# Values estimated by a neural network for possibly hypothetical materials (not simulated directly)

Crystal	Space group	Method	Strongest infrared line's intensity [km/mol]
orthorhombic CoCu4O8Ta	Cmmm, No. 65	ML-r2SCAN+U	2275